Q: What does ML-DFT (r2SCAN) give for cubic Nb2ZrGe (Fm-3m, #225)?
A: The Debye temperature ΘD based on the mean phonon frequency ⟨ω⟩ is 301 K.

Task: estimate the ML-r2SCAN+U result for rhombohedral BaFe2(AsO4)2 (R-3, #148).
Answer: Debye temperature ΘD based on the mean phonon frequency ⟨ω⟩ 698 K

Q: What does ML-DFT (r2SCAN) give for orthorhombic HoAuO2 (Immm, #71)?
A: The Debye temperature ΘD based on the mean phonon frequency ⟨ω⟩ is 523 K.

Task: estimate the ML-r2SCAN+rVV10 result for monoclinic calcium phosphinate (C2/c, #15).
Answer: Debye temperature ΘD based on the mean phonon frequency ⟨ω⟩ 1463 K

Q: What does ML-DFT (r2SCAN) give for orthorhombic SrAg2Se2 (Pnma, #62)?
A: The Debye temperature ΘD based on the mean phonon frequency ⟨ω⟩ is 195 K.

Q: What does ML-DFT (r2SCAN) give for orthorhombic Sr3HfV2Ni3 (Amm2, #38)?
A: The Debye temperature ΘD based on the mean phonon frequency ⟨ω⟩ is 266 K.

Task: estimate the ML-DFT (r2SCAN) result for trigonal Cs2SnGa2O6 (P-3m1, #164).
Answer: Debye temperature ΘD based on the mean phonon frequency ⟨ω⟩ 597 K

Q: What does ML-DFT (r2SCAN) give for Ti2Pd2InBi (I-42d)?
A: The Debye temperature ΘD based on the mean phonon frequency ⟨ω⟩ is 295 K.